crystal  space group  system  theory  E$_{vac}$ − E$_{VBM}$ [eV]
orthorhombic O$_{5}$SbV(010) surface  P2$_{1}$2$_{1}$2$_{1}$, #19  from the bulk band edges  ML-HSE06  10.72
triclinic C$_{8}$H$_{8}$AgF$_{3}$N$_{4}$O$_{3}$S(001) surface  P$\bar{1}$, #2  from the bulk band edges  ML-r²SCAN+rVV10  5.56